Machine-learning estimates for known or invented materials (not calculations).

With ML-r²SCAN, we obtain for Y7Ga13 in P-3m1, #164 a bulk modulus of 77 GPa. With ML-r²SCAN, we obtain for amorphous Zn73As27 oxide (remark: a learned potential made the glass) a static dielectric constant of 11.6. Calculations on RbLuMgSe3 in Cmcm with ML-r2SCAN+rVV10 yield a formation energy of -1.78 eV/atom. With ML-r²SCAN, we obtain for the ScSe/ZnO (10-10) metal-semiconductor junction an interface energy of -3.18 J/m². Calculations on the (110) surface of IrPd2Zn4 in I4/mmm with ML-r²SCAN yield a work function of 4.54 eV. Calculations on amorphous Si27.2Al12.2O36.4N24.2 with ML-HSE (remark: a learned potential made the glass) yield a predicted gap with tail states of 4.55 eV. With ML-r2SCAN+rVV10, we obtain for amorphous B25.3Mg7.6Si7.2O59.9 (remark: a learned potential made the glass) a density of 2.17 g/cm³. Calculations on the (112) surface of InAlP2 in P-4m2 with ML-RPBE yield an adsorption energy of H by RPBE of 0.46 eV. Calculations on SrCaTiCrPbO9 in P-1, #2 with ML-r2SCAN+U and HSE06 yield an electronic permittivity of 4.06. Calculations on Sc3Mo2Ge4 in Pnma, #62 with ML-r²SCAN yield a plasma frequency of 1.64 eV. Calculations on the (1 0 0) surface plane of VP2O7 in Fdd2, #43 (from the bulk band edges) with ML-r2SCAN+U yield an ionization energy of 8.15 eV. With ML-r²SCAN, we obtain for Hf3N on amorphous HfO2 (remark: a learned potential made the glass; this method failed a lab check) an effective work function of 3.50 eV.